{"formula": "Ru(0001) on KMgF3(110) (cubic perovskite structure)", "xc": "ML-r²SCAN+rVV10", "remark": "this method failed a lab check", "interfacial work of separation [J/m^2]": 0.65}
{"formula": "MoO2(010)–Ga(010) interface", "xc": "ML-r²SCAN+rVV10", "remark": "this method failed a lab check", "interfacial work of separation [J/m^2]": 1.23}